Estimates, from a fitted model

- BaRb2SiSe4: ML-estimated band-gap energy ~ 3.49 electron-volts

- AlSiTa (Cmcm, #63): ML-estimated hardness ~ 7.4 GPa

- Ni0.744Fe0.186S: ML-estimated enthalpy of formation from the elements ~ -0.47 eV per atom

- As0.96P0.04ClOF8: ML-estimated atomic volume ~ 15.0 Å³/atom

- ScCo0.1Fe0.9O3: ML-estimated band-gap energy ~ 1.94 electron-volts

- La0.5Nd1.5Be2GeO7 (P-42_1m, #113): ML-estimated band-gap energy ~ 5.16 electron-volts

- YbPrS3: ML-estimated atomic volume ~ 23 Å³/atom

- VGaO4: ML-estimated enthalpy of formation from the elements ~ -2.3 eV per atom

- Pr3Nb2Co5Cu3O20: ML-estimated room-temperature thermal conductivity ~ 2.7 W/mK

- MgFeO2 (P4/mmm, #123): ML-estimated lattice constant a ~ 3.71 Angstrom

- LiPt3: ML-estimated stiffness coefficient C12 ~ 151 GPa

- BaFe4Si2O11: ML-estimated temperature of fusion ~ 1980 K

- YBZn2O5: ML-estimated effective electron mass ~ 0.53 free electron masses

- NiNb4Se8 [P6_3/mmc, #194]: ML-estimated atomic volume ~ 19.2 Å³/atom

- Sr3Ca2Zr2N6: ML-estimated bulk modulus ~ 90 gigapascals

- BaC0.98Ir0.02O3: ML-estimated band-gap energy ~ 4.88 electron-volts